a-B–Si–O–N (29.9 at.% B, 12.2 at.% Si, 34.7 at.% O and 23.1 at.% N)
functional: ML-r²SCAN+rVV10
remark: a learned potential made the glass
Young's modulus: 75 GPa